Approximate values from a learned model for real and hypothetical materials (not first-principles results).

Zn$_4$CO (space group R3m) | ML-r2SCAN | ΔH$_f$: -0.3 eV/atom
BaAcGaTiO$_6$ (space group F$\bar{4}$3m), K atom occupying a Ba lattice site | ML-HSE06 (remark: further charges may be stable) | (+/0) level relative to the valence band maximum: 0.3 eV
Ca$_{14}$BeSb$_7$As$_{14}$P$_9$ (space group P$\bar{1}$) | ML-r2SCAN | ΔH$_f$: -0.9 eV/atom
(211)-oriented BaAg$_2$GeTe$_4$ surface (space group I$\bar{4}$2m) | ML-r2SCAN | surface energy σ: 0.3 J m-2
orthorhombic Ta$_3$S$_2$(010) on a tetragonal LuVO$_4$(100) substrate | ML-r²SCAN+rVV10 with HSE06 band edges (remark: this method failed a lab check) | E$_c$ − E$_F$ at the interface: 0.7 eV
Mg$_2$Cu$_2$Au (space group P4/mbm) | ML-r2SCAN | ΔH$_f$: -0.2 eV/atom
BaGaGeH (space group P3m1) | ML-r2SCAN | static dielectric constant: 21
In$_{18}$RuMoReO$_{36}$ (space group P3), H interstitial | an ML model of the study of a defect (r²SCAN, against HSE06's band edges) (remark: further charges may be stable) | ΔE$_f$ of the defect at midgap under optimal growth conditions for its formation: -0.4 eV